Machine-learning estimates, not calculations

| compound | case | functional | E<sub>b</sub> for As<sub>Hf</sub><sup>1+</sup> + Br<sub>O</sub><sup>1+</sup> -> (As<sub>Hf</sub>–Br<sub>O</sub>)<sup>2+</sup> (energy released on pairing) [eV] |
|---|---|---|---|
| monoclinic HfO<sub>2</sub> | Br<sub>O</sub>-As<sub>Hf</sub> associate | ML-hybrid DFT (HSE06) | 0.82 |